Surrogate-model predictions

Formula & Symmetry & Case & Functional & Remark & Result \\
\hline
monoclinic zirconium dioxide & - & Cd–Li complex (Cd$_{\mathrm{Zr}}$–Li$_{\mathrm{i}}$) & ML-HSE & shallow levels aren't counted & transition level above valence band (+2/+1) 0.21 eV \\
α-Al2O3 & R-3c & As on Al's site next to Ge on Al's site & ML-predicted HSE & shallow levels aren't counted & transition level above valence band (+2/+1) 3.36 eV \\
silicon-I & - & Pd–Pd complex (Pd$_{\mathrm{Si}}$–Pd$_{\mathrm{Si}}$) & surrogate HSE & - & binding energy (positive if they attract) (Pd_Si(0) + Pd_Si(+1) → Pd_Si–Pd_Si(+1)) 1.19 eV \\
molybdenite (molybdenum disulphide) & P6$_{3}$/mmc, hexagonal & Se–Zn complex (Se$_{\mathrm{S}}$–Zn$_{\mathrm{Mo}}$) & estimated HSE & - & binding energy (positive if they attract) (Fermi level at the valence band's top) 0.19 eV \\
wurtzite AlN & P63mc & Cl on N's site next to interstitial N & ML-HSE & - & binding energy (positive if they attract) (between neutral defects) 3.74 eV \\
β-silicon carbide & - & Al–Nb complex (Al$_{\mathrm{Si}}$–Nb$_{\mathrm{C}}$) & estimated HSE & shallow levels aren't counted & transition level above valence band (+1/0) 1.01 eV \\
2H-WSe2 & P63/mmc & C on Se's site next to a vacancy of W & estimated HSE & shallow levels aren't counted & transition level below conduction band (-1/-2) 0.34 eV \\
ZrSiO4 & I41/amd & Be on Si's site next to Ca on Zr's site & surrogate HSE & - & binding energy (positive if they attract) (between neutral defects) 1.27 eV \\
hexagonal lanthana & P$\bar{3}$m1, trigonal & W–Zr complex (W$_{\mathrm{La}}$–Zr$_{\mathrm{La}}$) & estimated HSE & shallow levels aren't counted & transition level above valence band (+2/+1) 4.2 eV \\
rutile titanium dioxide & P4$_{2}$/mnm, tetragonal & vacancy-mediated Zn diffusion on the Ti sublattice, charge state -4 & ML-predicted r²SCAN & - & migration barrier 1.75 eV \\
gallium antimonide-I & - & Ag–N complex (Ag$_{\mathrm{Ga}}$–N$_{\mathrm{Sb}}$) & ML-predicted HSE & shallow levels aren't counted & transition level above valence band (0/-1) 0.07 eV \\
monoclinic InGaZnO$_{4}$ (IGZO) & P2/m, monoclinic & K–Ga complex (K$_{\mathrm{In}}$–Ga$_{\mathrm{i}}$), ordered arrangement of the alloy atoms & surrogate HSE & shallow levels aren't counted & transition level above valence band (+2/+1) 0.08 eV \\